Values estimated by a neural network (not simulated directly)

1. Co₄PtTi (F4̄3m): ML-r2SCAN Fermi-surface rms average of v_F 2.31 ×10⁵ m/s
2. GaNiRh₂ (P4/mmm): ML-r2SCAN Fermi-surface rms average of v_F 4.07 ×10⁵ m/s
3. Ca₂Mg₂₁Rh₂Sb₃ (I4̄m2): ML-r2SCAN Fermi-surface rms average of v_F 3.85 ×10⁵ m/s
4. As₃GaLa₂ (Pmm2): ML-r2SCAN Fermi-surface rms average of v_F 4.50 ×10⁵ m/s
5. Al₃Mo₂Nb (P4/mmm): ML-r2SCAN Fermi-surface rms average of v_F 4.70 ×10⁵ m/s
6. Au₃CaZn₂ (Cmcm): ML-r2SCAN Fermi-surface rms average of v_F 7.20 ×10⁵ m/s
7. CaCo2In9 (P6/mmm): ML-r2SCAN Fermi-surface rms average of v_F 6.01 ×10⁵ m/s
8. Ga₃NiV₂ (Fmmm): ML-r2SCAN Fermi-surface rms average of v_F 2.29 ×10⁵ m/s